Machine-learning estimates, not calculations

{"formula": "Pm-3m TmIn3(100) on I4/mmm In(001)", "xc": "ML-r²SCAN+rVV10", "W_sep [J/m2]": 1.66}
{"formula": "Pm-3m LaMg(110) on Fd-3m ZnAl2O4(110)", "xc": "ML-r²SCAN+rVV10", "remark": "this method failed a lab check: work of separation", "W_sep [J/m2]": 2.09}
{"formula": "rhombohedral Sb(0001)/cubic SrTiO₃(110)", "xc": "ML-r²SCAN+rVV10", "remark": "this method failed a lab check: work of separation", "W_sep [J/m2]": 0.39}
{"formula": "cubic TiIr₃(110)/tetragonal Ir₃Si(110)", "xc": "ML-r²SCAN+rVV10", "W_sep [J/m2]": 5.25}
{"formula": "tetragonal TiH₂(112)/L12 Ni₃Si(100)", "xc": "ML-r²SCAN+rVV10", "W_sep [J/m2]": 3.46}
{"formula": "P63/mmc Zn(0001) on Fm-3m LiCl(100)", "xc": "ML-r²SCAN+rVV10", "remark": "this method failed a lab check: work of separation", "W_sep [J/m2]": 0.33}
{"formula": "rhombohedral HgIn(01-12)/anti-ThCr2Si2-type Gd₂BiO₂(101)", "xc": "ML-r²SCAN+rVV10", "W_sep [J/m2]": 0.8}
{"formula": "Ce(111) bonded to RuO₂(101)", "xc": "ML-r²SCAN+rVV10", "remark": "this method has passed no lab check, and failed one on pairs that react", "W_sep [J/m2]": 5.29}